formula & theory & remark & work of interfacial separation [J/m²] \\
\hline
I4/m Ti5Te4(110) on Fm-3m BaO(100) & ML-r2SCAN+rVV10 & this method failed a lab check & 0.89 \\
hexagonal Nb$_2$AlC (0001)/cubic potassium zinc fluoride (110), fit 2 & ML-r2SCAN+rVV10 & this method failed a lab check & 1.79 \\
P4/mmm BaNb7O9(001) on P63mc GaN(11-20) & ML-r2SCAN+rVV10 & this method failed a lab check & 1.66 \\
rhombohedral RbNdO$_2$ (0001)/orthorhombic zinc orthostannate (101) [spinel (111)] & ML-r2SCAN+rVV10 & this method failed a lab check & 1.22 \\